ML-HSE06 gives LaNd3Ga4O12 (P21, no. 4) (remark: 4f levels left out) an estimated electronic band gap of 5.53 eV. ML-r²SCAN+rVV10 gives Y2C(0001) on Sc5Ge3(0001) (remark: this method failed a lab check) a work per unit area to separate the interface into two free surfaces of 2.10 J/m². ML-r2SCAN predicts that ZrGeSi (P-6m2, no. 187) has a heat of formation of -0.43 eV/atom. ML-r²SCAN+rVV10 gives Fm-3m Co2MnGe(111) on I4/m Hf5Te4(110) (remark: this method failed a lab check) a work per unit area to separate the interface into two free surfaces of 2.41 J/m². ML-r2SCAN gives Sc3HfB6 (Amm2) a compression modulus of 180 GPa. ML-r²SCAN+rVV10 with HSE06 band edges predicts that the Lu2Ti2O7(100)/CuInTe2(110) interface has a VBO (film − the substrate) of -2.93 eV. ML-r²SCAN+rVV10 predicts that PdAs2(110) on Cu(100) (remark: this method failed a lab check) has a work per unit area to separate the interface into two free surfaces of 2.29 J/m². ML-r2SCAN gives AlPb2S3 (Immm) a shear modulus G of 22.8 GPa. ML-RPBE gives the (0001) surface of Er2Ni12Ge7 (P-6) a ΔE_H (RPBE) of -0.67 eV. ML-r2SCAN gives paired B-on-Zr and Zr-on-B antisites in Zr2Co5B4 (Fmmm, no. 69) (charge: 0) an E_f (close antisite pair) of 5.41 eV. ML-r2SCAN predicts that Nd3Al2Ga4Cu3Ag6 (P1, no. 1) (remark: without LO-TO splitting) has a maximum zone-center phonon frequency (no LO-TO splitting) of 273 cm⁻¹. ML-RPBE predicts that the (001) face of SrRh3Sn2 (C2/m, no. 12) has a ΔE_H (RPBE) of -0.59 eV. ML-r²SCAN+U predicts that the (10-2) surface of LuGa3O6 (P21/c) has an ionization potential of 6.83 eV. ML-r2SCAN gives the (11-2) face of Be3Ca2C2N6 (C2/m, no. 12) an E_surf of 0.69 J/m². ML-r2SCAN predicts that HfTa2Mo3 (P4/mmm, no. 123) has a compression modulus of 206 GPa. ML-r2SCAN gives Hf3W/amorphous HfSiO4 (remark: a learned potential made the glass; this method failed a lab check) an effective work function (EWF) of 3.91 eV.